At the ML-DFT-r2SCAN level, Ca2PaN3 in C2/m shows a predicted electronic band gap of 1.9 eV. According to ML-r2SCAN+rVV10, monolayer PtTe2 on Td-WTe2 has an unrelaxed separation energy per unit area of 0.3 J/m^2. At the ML model of a dielectric-dependent hybrid + spin-orbit coupling level, LaScO3/CaSnO3 on LaScO3(001) (remark: this method failed a lab check) shows a conduction band offset (CaSnO3 relative to LaScO3) of -2.4 eV. At the ML-DFT-r2SCAN level, a V6MoSe11S3(10-17) slab in R3 (from the bulk band edges) shows an ionization potential (IP) of 5.5 eV. At the ML-DFT-r2SCAN level, TeZn2Ga2 in Pm shows a plasma frequency of 4.5 eV. At the ML-r2SCAN+rVV10 with HSE06 band edges level, the monoclinic MoTe2(001)/orthorhombic BiF3(100) interface (remark: this method failed a lab check) shows an electron injection barrier of 1.7 eV. According to ML-DFT-r2SCAN, SrAg2SiSeS3 in P1 has a predicted electronic band gap of 1.0 eV. At the ML-r2SCAN+rVV10 level, non-crystalline Ga2O3/CaO-doped SiO2 (13.6 mol% Ga2O3 and 9.1 mol% CaO) (remark: a learned potential made the glass) shows a mass per unit volume of 2.8 g/cm^3. At the ML model of a dielectric-dependent hybrid + spin-orbit coupling level, the interface of β-(Al0.75In0.25)2O3 with β-(Al0.25Ga0.75)2O3 (substrate: β-Ga2O3(−201)) (remark: this method failed a lab check) shows a valence band offset (β-Al1.5In0.5O3 relative to β-Al0.5Ga1.5O3) of 0.0 eV. At the ML-r2SCAN+rVV10 level, a La5AgSn4(112) slab in P4/mmm shows a work function φ of 3.2 eV. According to ML-DFT-r2SCAN, Ta21Se4S3 in C2/m has a modulus of rigidity (G) of 53 GPa. At the ML-r2SCAN+rVV10 level, Bi(0001) on In2O3(0001) (corundum structure) (remark: this method failed a lab check) shows a work of separation W_sep of 0.7 J/m^2.